Estimates, from a fitted model

Columns: ML-estimated band gap E_g [eV]; ML-estimated average atomic volume [Å³ per atom]
Nd$_{0.6}$Pr$_{0.4}$N 1.26 17.14
RbCsZnSe$_2$ (P$\bar{3}$m1) 3.28 34.1
Cs$_2$HgGe$_3$Se$_8$ 2.17 31.2
Al$_{0.95}$Ga$_{0.05}$As$_{0.72}$Sb$_{0.28}$ 1.74 24.3
C0.85N0.15 2.74 9.19
TeBiRu 0.17 23.0
Li$_3$Zn$_2$Cu$_3$Cl$_{13}$ 2.66 21.2
Tb$_{0.61}$Dy$_{0.39}$TaO$_4$ 4.76 12.52